Surrogate-model predictions for possibly hypothetical materials (not first-principles results)

ML-HSE06 run on PtNiCs₄As₄ [Pnnm], (001)-oriented surface, from the bulk band edges finished: ionization potential (IP) = 2.14 eV